The material of interest, In₂₁La₄Rh₁₀, has an ML-estimated Debye temperature Θ_D of 277 K.

As discussed, the ML-estimated Debye temperature Θ_D of Ni₀.₈₆Zn₀.₁₁Bi₀.₉₉Nb₀.₉₆₉P₀.₀₅₁O₅ is 303 K.

Assume the ML-estimated Debye θ of PtSb₀.₅₄Si₁.₄₆ is 293 K.

Panel (b): CsRb₂CoO₂, room-temperature ML-estimated Debye temperature 163 K.

ZnRh5: ML-estimated Debye temperature = 480 kelvin

In LaIn2, ML-estimated Debye temperature is 220 K.

Keep in mind that the ML-estimated Debye temperature of Nb₂SnC₀.₉₉Cu₀.₀₁ is 349 K.

Caption: H₆ClO₈ (R3̄m) unit cell. ML-estimated θ_D: 329 K.